Predictions of a model fitted to DFT for possibly hypothetical materials (not first-principles results):

When HfRhCuGa [F-43m] is calculated with ML-r2SCAN meta-GGA, the net magnetic moment is 0.000 μB per atom.
We ran ML-r2SCAN meta-GGA on Sr5Ba2Pd17 [Cmcm] and found that its net magnetic moment is 0.001 μB per atom.
We ran ML-r2SCAN meta-GGA on CsRaTmTeO6 [P4/nmm] (remark: 4f moments left out) and found that its net magnetic moment is 0.000 μB per atom.
We ran ML-r2SCAN+U on Mn3FeO4 [I4/mmm] and found that its net magnetic moment is 0.001 μB per atom.
When NaAgFe2Te4 [Pc] is calculated with ML-HSE06 hybrid DFT, the net magnetic moment is 0.000 μB per atom.
We ran ML-r2SCAN meta-GGA on YZr2Zn2 [P-4] and found that its net magnetic moment is 0.001 μB per atom.
When BaW2O5 [Cmcm] is calculated with ML-r2SCAN meta-GGA, the net magnetic moment is 0.000 μB per atom.
We ran ML-r2SCAN meta-GGA on Ca5Ac2Y3Zn5Pd5 [I-42m] and found that its net magnetic moment is 0.001 μB per atom.
We ran ML-HSE06 hybrid DFT on Lu2(ThN2)3 [R-3c] and found that its net magnetic moment is 0.000 μB per atom.
When Ag2AlBSe4 [P21/c] is calculated with ML-r2SCAN meta-GGA, the net magnetic moment is 0.000 μB per atom.
We ran ML-r2SCAN meta-GGA on Na2CaCdF6 [P21/c] and found that its net magnetic moment is 0.000 μB per atom.
When Li3Hg2Tl3Te8 [P-4] is calculated with ML-r2SCAN+rVV10, the net magnetic moment is 0.000 μB per atom.
We ran ML-r2SCAN+rVV10 on MnI [Pm-3m] and found that its net magnetic moment is 0.000 μB per atom.
We ran ML-r2SCAN+rVV10 on Zr2AlGe2 [C2/c] and found that its net magnetic moment is 0.000 μB per atom.
When Ni5Ga6O14 [P-1] is calculated with ML-r2SCAN meta-GGA, the net magnetic moment is 0.001 μB per atom.
We ran ML-r2SCAN+rVV10 on Sn3O2F2 [Pnma] and found that its net magnetic moment is 0.000 μB per atom.
When BeGa17N18 [Cm] is calculated with ML-r2SCAN meta-GGA, the net magnetic moment is 0.001 μB per atom.
When Ta9Fe6Ge19 [P4mm] is calculated with ML-r2SCAN meta-GGA, the net magnetic moment is 0.001 μB per atom.
We ran ML-HSE06 hybrid DFT on KMg6CrO8 [P4/mmm] and found that its net magnetic moment is 0.000 μB per atom.
We ran ML-r2SCAN+rVV10 on NaYAsSe3 [P2_1/c] and found that its net magnetic moment is 0.000 μB per atom.
We ran ML-r2SCAN meta-GGA on BaSc2MgO5 [Pnma] and found that its net magnetic moment is 0.000 μB per atom.
When Sr5Ru2N6 [C2/c] is calculated with ML-r2SCAN meta-GGA, the net magnetic moment is 0.001 μB per atom.
We ran ML-r2SCAN+rVV10 on CsNaSr2Pd6As6 [P4mm] and found that its net magnetic moment is 0.000 μB per atom.
We ran ML-r2SCAN+rVV10 on Ba3Ga4 [Immm] and found that its net magnetic moment is 0.003 μB per atom.